Rough figures, taken from calculations and perturbed at random.

Estimated work of adhesion Wad for rigid separation for the crystalline W3HfC4/a-HfSiO4 interface, with 2 O/nm² at the interface (remark: a learned potential made the glass) (approximate r2SCAN): about 2.9 J/m².
Density functional theory with approximate r2SCAN puts the charge-state transition level (0/1−) referenced to the VBM for the (Al_C–V_C) defect complex in C (Fd-3m, #227) at about 1.19 eV.
The approximate r2SCAN+rVV10 with HSE06 band edges value of the barrier height ΦBp for R-3m B13C2(01-12) on Cmc21 Ge2ON2(110) (remark: this method failed a lab check: a barrier's change between two metals on one substrate) is 3.9 eV.
Approximate HSE06 | the (Ga_Al–Si_Al) defect complex in sapphire (Al2O3) (remark: some electrons of Ga_Al–Si_Al(-3) may be the host's own) | charge-state transition level (1−/3−) under the CBM | 0.6 eV
The approximate r2SCAN+rVV10 with HSE06 band edges number for the valence-band edge of the film above that of the substrate of a CdTe(110)/orthorhombic perovskite BaTiO3(010) heterostructure is about 1.49 eV.
The table lists the approximate r2SCAN grain-boundary segregation free energy ΔG_seg for Al in Ru at 600 K as about -0.34 eV.
Turning to V_Ge-mediated Si_Ge diffusion in GeO2 (P42/mnm, #136, rutile, net charge -4), the approximate r2SCAN highest transition-state energy among solute hops amounts to 2.5 eV.
The table lists the approximate r2SCAN+rVV10 ideal work of separation (W_sep) for C2/m Ni3Sn4(100) on Pmmn Ag3Sn(100) as 2.8 J/m².
